strontium gallium oxide (Sr3Ga4O9) in P-1, interstitial B (B_{i}) by an ML model of the study of a defect (r2SCAN, against HSE06's band edges) (remark: further charges may be stable) -> defect's formation energy in mid-gap, under the growth that favours it 0.56 eV
NbAlSrBaO6 in F-43m, interstitial H (H_{i}) by an ML model of the study of a defect (r2SCAN, against HSE06's band edges, with one trapped carrier's self-interaction removed) (remark: further charges may be stable) -> defect's formation energy in mid-gap, under the growth that favours it 1.13 eV
ScOF in P4/nmm, F vacancy, in the growth that favours it most by ML-r2SCAN with HSE06 band edges (remark: further charges may be stable) -> formation energy with Fermi level in mid gap -0.92 eV
InAgGeTe4 in I-4, interstitial H (H_{i}), in the growth that favours it most by ML-r2SCAN+rVV10 with HSE06 band edges (remark: further charges may be stable) -> formation energy with Fermi level in mid gap 1.62 eV